Surrogate-model predictions

At the estimated r²SCAN+rVV10 level, P-62m TaN(10-10) on P63/mcm Sc5Ge3(10-10) shows a work of separation of 3.67 J/m². According to estimated r²SCAN+rVV10, TiSi2-type RuAl₂ (001) on top of cubic Rb₂S (111) has a work of separation of 0.37 J/m². At the estimated r²SCAN+rVV10 level, a film of Tl (0001) on ZnO (101̄0) (remark: this method failed a lab check: a work of adhesion's change between two substrates) shows a work of separation of 0.77 J/m². According to estimated r²SCAN+rVV10, 1T-PtTe₂ (0001) on top of rock-salt TbN (100) (remark: this method failed a lab check: work of separation) has a work of separation of 0.66 J/m². At the estimated r²SCAN+rVV10 level, hexagonal TaS₂ (0001) on top of tetragonal Ba₂ZnN₂ (001) (remark: this method failed a lab check: work of separation) shows a work of separation of 1.2 J/m². At the estimated r²SCAN+rVV10 level, F-43m GaAs(100) on P-3m1 MgBe2N2(0001) shows a work of separation of 0.62 J/m². According to estimated r²SCAN+rVV10, P42/n Zr3Si(100) on P43212 SiO2(001) (remark: this method failed a lab check: work of separation) has a work of separation of 3.17 J/m². According to estimated r²SCAN+rVV10, R-3m KHoS2(0001) on P4/nmm AgLaOS(001) has a work of separation of 1.07 J/m².